# ML estimates for real and hypothetical materials (not calculations)

Crystal, Space group, Functional, Result
La3WSnSe7, P63, ML-HSE06, electronic permittivity 9.0
La3YSn4O14, R-3m, ML-LDA, electronic permittivity 4.15
BaZn(SeO3)2, C2/c, ML-r2SCAN, electronic permittivity 3.08
Cd2HgSe3, Cc, ML-r2SCAN, electronic permittivity by r2SCAN 8.4